Estimates from a network trained on simulations for real and hypothetical materials:

Cd2PSe2S2 in No. 166 was studied in ML-r²SCAN+rVV10, where its αV/3 at 300 K equals 13.0 10⁻⁶/K. Within ML-r²SCAN, quasi-harmonic to first order, Ni4Ge3 in Pnma is found to have a mean linear thermal expansion coefficient at 300 K from r2SCAN of 12.3 10⁻⁶/K. FeK3CsTe3 in No. 62 was studied in ML-r²SCAN+rVV10, quasi-harmonic to first order, where its mean linear thermal expansion coefficient at 300 K from r2SCAN equals 27.0 10⁻⁶/K. Within ML-r²SCAN, quasi-harmonic to first order, FeScGe in No. 62 is found to have a mean linear thermal expansion coefficient at 300 K from r2SCAN of 10.7 10⁻⁶/K. Sc4NS in No. 12 was studied in ML-r2SCAN meta-GGA, where its αV/3 at 300 K equals 9.2 10⁻⁶/K. Within ML-r²SCAN, quasi-harmonic to first order, La3Ca5S8 in No. 176 is found to have a mean linear thermal expansion coefficient at 300 K from r2SCAN of 12.6 10⁻⁶/K. Al3O4Se2 in C2/m was studied in ML-r²SCAN+rVV10, quasi-harmonic to first order, where its mean linear thermal expansion coefficient at 300 K from r2SCAN equals 8.1 10⁻⁶/K. Within ML-r2SCAN meta-GGA, CoNdB in No. 129 is found to have an αV/3 at 300 K of 8.9 10⁻⁶/K.